Estimates, from a fitted model

For each compound: ML-estimated band gap [eV]; ML-estimated Debye temperature [K]; ML-estimated bulk modulus [GPa]; ML-estimated average atomic volume [Å³ per atom]
Zr0.6Ti1.4O4: 3.46, 617, 173, 10.85
LaMg3P3: 1.12, 398, 59, 22.6
CaHCl0.95Br0.05: 4.93, 371, 37.9, 17.17
K3Sb0.94As0.06: 1.04, 176, 13.8, 41.7
Cu2GaAl0.5In0.5Se4: 1.63, 253, 66, 22.3
NiMoS4: 0.78, 307, 54, 17.74
Zn6S5Br2: 2.90, 257, 42.2, 21.6
Co2Ir4C3O14: 2.54, 369, 157, 10.47